Estimates, from a fitted model

Columns: ML-estimated Debye temperature [K]; ML-estimated incompressibility [GPa]; ML-estimated hardness [GPa]; ML-estimated atomic volume [Å³]
RbAgZrTe3: 145 26.6 1.26 32
gallium aluminum sulfide Ga₀.₉₉Al₀.₀₁S₂: 267 29.4 2.90 23
monoclinic intermetallic MoW₅ (C2/m): 389 306 4.34 15.7
strontium scandium iridium oxide Sr₂ScIrO₆: 442 172 10.5 12.7
intermetallic Ba₃Ag₄Sn₄: 197 43.0 2.33 29
intermetallic AlCe₃Ir: 161 52 3.27 27
intermetallic Ta₀.₆₄Ca₀.₁₆CoBi: 237 118 5.1 19.3
OS3Ti2: 355 54 2.66 17.5